Crystal & Symmetry & Case & Theory & Remark & Transition level above valence band (+1/0) [eV] \\
\hline
AgCd$_2$GaSe$_4$ & I$\bar{4}$2m, No. 121 & silicon-on-gallium substitution (SiGa) & ML-r2SCAN+rVV10 with HSE06 band edges & further charges may be stable & 1.43 \\
Ga$_3$LaO$_6$ & P2$_1$/c, No. 14 & oxygen monovacancy (VO) & ML-DD-RSH-CAM & further charges may be stable & 4.48 \\